ML estimates for possibly hypothetical materials (not calculations):

| Formula | Space group | Case | Functional | Remark | Result |
|---|---|---|---|---|---|
| P63/m AcCl3(10-11) on P63mc ZnO(10-10) | - | - | ML-r2SCAN+rVV10 | this method failed a lab check | work per unit area to separate the interface into two free surfaces 0.74 J m⁻² |
| CaFeLi9 | P63/mmc | - | ML-r2SCAN | - | formation energy from the elements 0.10 eV/atom |
| amorphous Ti52Al48 oxide | - | - | ML-r2SCAN+rVV10 | a learned potential made the glass | ρ 3.62 g/cm³ |
| AgScS2 | R-3m | Zn on S's site | ML-r2SCAN with HSE06 band edges | further charges may be stable | charge-state transition level (0/1-) referenced to the VBM 1.94 eV |
| Li4PtGeO6 | C2 | - | ML-r2SCAN | - | conduction-band effective mass 2.8 m₀ |
| orthorhombic RhScAs2 | Pmn2_1, #31 | - | ML-r2SCAN | - | estimated energy band gap 0.00 eV |
| monoclinic BiRuAs(101) | P2_1/c, #14 | - | ML-r2SCAN | - | meta-GGA (r2SCAN) adsorption energy for *H -0.31 eV |
| tetragonal TmGdSi | P4/nmm, #129 | - | ML-r2SCAN | - | plasma energy ħω_p 2.28 eV |
| triclinic HfCs2Si | P-1, #2 | - | ML-r2SCAN | - | shear modulus 6.0 GPa |
| cubic Na3AsSe4 | I-43m, #217 | - | ML-r2SCAN+rVV10 | - | conduction-band effective mass 0.47 m₀ |
| In0.5Ga0.5As/AlP0.5Sb0.5 on AlSb(001) | - | - | ML-HSE06 + spin-orbit coupling | this method failed a lab check | conduction band offset ΔEc (positive if lower in the first layer) 0.73 eV |
| Y2O3 | P42/mcm | (112) surface, from the bulk band edges | ML-HSE06 | - | VBM depth below vacuum 5.65 eV |
| cubic NbHfBa2O6(210) | Fm-3m, #225 | - | ML-r2SCAN | - | work function Φ 2.04 eV |
| triclinic PuCa2LiF8 | P-1, #2 | - | ML-r2SCAN+U | - | formation energy from the elements -3.92 eV/atom |
| monoclinic Al3IrTa2 | Pm, #6 | - | ML-r2SCAN | - | shear modulus 108 GPa |
| In0.0625Ga0.9375As0.8125P0.1875/AlP, pseudomorphic on GaAs(001) | - | - | ML-HSE06 + spin-orbit coupling | this method failed a lab check | valence band offset ΔEv (positive if lower in the second layer) 0.86 eV |
| cubic Tl3SbTe3 | P2_13, #198 | - | ML-r2SCAN+rVV10 | without LO-TO splitting | ω_max(Γ) 151 1/cm |
| triclinic C11H6ClMnO4Se | P-1, #2 | - | ML-r2SCAN+rVV10 | - | estimated energy band gap 2.70 eV |
| amorphous Sb25Na5S70 | - | - | ML-r2SCAN | a learned potential made the glass | static relative permittivity εr 14.0 |
| In0.9375Ga0.0625As0.75Sb0.25/GaSb, pseudomorphic on InP(110) | - | - | ML-HSE06 + spin-orbit coupling | this method failed a lab check | conduction band offset ΔEc (positive if lower in the first layer) 0.72 eV |
| tetragonal TiPbCa2O6 | P4mm, #99 | - | ML-HSE06 | - | estimated energy band gap 2.70 eV |
| monoclinic CsSmC2O6 | C2/c, #15 | substitutional Cl on the O site (Cl_O) | ML-HSE06 | further charges may be stable; 4f levels left out | charge-state transition level (1+/0) referenced to the VBM 3.50 eV |
| monoclinic V2AgNaO4F4 | P2/c, #13 | - | ML-r2SCAN | - | static relative permittivity 12.4 |
| hexagonal Au3Ti2C | P6_3/mmc, #194 | neutral vacant Ti site (Vac_Ti), Ti-rich | ML-r2SCAN | - | energy of formation 3.24 eV |
| iridium-silicon-carbon glass (9 at.% Ir, 10 at.% Si and 81 at.% C, 2.487 g/cm3) | - | - | ML-r2SCAN+rVV10 | a learned potential made the glass | formation energy E_f 0.50 eV/atom |
| rhombohedral RuWYTa | R3m, #160 | - | ML-r2SCAN | - | plasma energy ħω_p 4.16 eV |
| orthorhombic BaNa5F7 | Cmcm, #63 | - | ML-r2SCAN+rVV10 | - | bulk modulus K 53 GPa |
| ErPt2 on AlP(001) | - | - | ML-r2SCAN with HSE06 band edges | this method failed a lab check; 4f levels left out | Schottky barrier to the conduction band 0.53 eV |
| glaserite K1.5Na0.5SO4 | - | H interstitial (H_i) | ML-HSE06 | further charges may be stable | charge-state transition level (1+/0) referenced to the VBM 4.31 eV |
| FeNi6Ge | Fm-3m | (331) surface | ML-r2SCAN | - | surface energy σ 2.29 J m⁻² |
| orthorhombic AlGaSr3 | Pmmn, #59 | neutral vacant Ga site (Vac_Ga), Ga-rich | ML-r2SCAN | - | energy of formation 1.47 eV |
| In0.125Al0.875Sb/AlAs0.0625Sb0.9375 on GaAs(001) | - | - | ML-HSE06 + spin-orbit coupling | this method failed a lab check | conduction band offset ΔEc (positive if lower in the first layer) 0.06 eV |